A fitted model's guesses for materials that may not exist.

Calculations on LiAlMo2O8 (space group No. 2) with ML-r²SCAN yield a volume of 12.7 Å³ per atom.
Calculations on RuAl (110) bonded to Mo-terminated MoB2 (0001) with ML-r2SCAN+rVV10 yield a spacing of 2.26 Å.